Within ML-GW (G₀W₀@r²SCAN), C9H6O2 (P-1) is found to have an estimated band gap of 4.2 eV.
ScAg2Zn (Fm-3m) was studied in ML-DFT (r2SCAN), where its resistivity at 300 K equals 23 μΩ cm.
Within ML-r²SCAN+rVV10, the rubidium cadmium gold selenide RbCdAuSe2 (Cmme) is found to have a mean electron effective mass of 0.4 electron masses.
amorphous Co50Si35Ge15 oxide was studied in ML-r²SCAN with HSE06's shift (remark: a learned potential made the glass; this method failed a lab check), where its estimated Tauc gap equals 4.3 eV.
Within ML-r²SCAN+rVV10, Sm/Te site exchange in samarium telluride Sm3Te4 (I-43d) (charge: 0) is found to have an energy to exchange two nearby atoms of 5.1 eV.
LaB6 (111) [Pm-3m] on KCl (100) [Fm-3m] was studied in ML-r²SCAN+rVV10 (remark: this method failed a lab check), where its work of separation equals 0.3 J/m².
Within ML-r²SCAN+rVV10, the Dy-Pt-Sn compound DyPtSn2 (Immm) is found to have a bulk modulus of 103 GPa.
Within ML-r²SCAN+rVV10 with HSE06 band edges, a CsCuO (100) [Cmcm]/SrZn2P2 (0001) [P-3m1] heterostructure is found to have a valence offset (film less substrate) of -0.5 eV.
Within ML-DFT (r2SCAN), Mg6PdZn2 (P21/c) is found to have a formation energy of -0.2 eV per atom.
Within ML-DFT (r2SCAN), Ca4YHoTa2O12 (C2221) (at 300 K) is found to have an isotopically pure lattice thermal conductivity of 2.1 W/(m K).
Within ML-r²SCAN+rVV10, amorphous Te39Sb19Se42 (remark: a learned potential made the glass) is found to have a formation energy of 0.0 eV/atom.
the zirconium gallium germanide Zr3Ga2Ge3 (I4cm) was studied in ML-DFT (r2SCAN), where its bulk modulus equals 117 GPa.
A (001) slab of praseodymium niobium nitride Pr3Nb3N8 (P21/c) was studied in ML-DFT (r2SCAN) (remark: 4f levels left out), where its ionization potential equals 5.2 eV.
Within an ML model of a learned potential, Ga–Ge–Te–S glass (16 at.% Ga, 11 at.% Ge, 11 at.% Te and 62 at.% S) is found to have a density of 3.2 g/cm³.
La2Ga2SeSF8 (P-1) was studied in ML-hybrid DFT (HSE06), where its estimated band gap equals 3.3 eV.
Within ML-DFT (r2SCAN), Ta3Ca on amorphous ZrO2 with 7 O/nm² between them (remark: a learned potential made the glass; this method failed a lab check) is found to have an effective work function of 3.5 eV.
Within ML-DFT (r2SCAN), a-HfSiO4 with a Cd3Ni metal gate, with 2 interfacial O atoms per nm² (remark: a learned potential made the glass; this method failed a lab check) is found to have an effective work function of 4.7 eV.
Within ML-DFT (r2SCAN), K2Cu(CO3)2 (Fdd2) (remark: without LO-TO splitting) is found to have a highest zone-center phonon frequency of 1524 cm⁻¹.
the ZnS0.1875Se0.25Te0.5625/GaSb heterojunction, pseudomorphic on InP(001) was studied in ML-HSE06 + SOC (remark: this method failed a lab check), where its hole barrier from the first layer into the second equals -1.2 eV.
Within ML-r²SCAN+rVV10, Nb3TeBrCl6 (P3m1) is found to have a shear modulus of 17 GPa.
A (10-12) slab of hafnium zirconium aluminum nitride Hf2Zr8Al3N9 (P-3m1) was studied in ML-DFT (r2SCAN), where its surface energy equals 1.9 J/m².
Within ML-r²SCAN+rVV10, C14Rb12BrNO2 (P-1) is found to have an estimated band gap of 2.0 eV.
Within an ML model of the study of a defect (r²SCAN, against HSE06's band edges, with one trapped carrier's self-interaction removed), N_O in TeSO6 (Pnnm) (remark: further charges may be stable) is found to have a defect's formation energy in mid-gap, under the growth that favours it of 4.4 eV.
V_Cu in SrCuSeF (R3m) was studied in ML-r²SCAN with HSE06 band edges (remark: further charges may be stable), where its transition level above valence band (0/-1) equals 0.1 eV.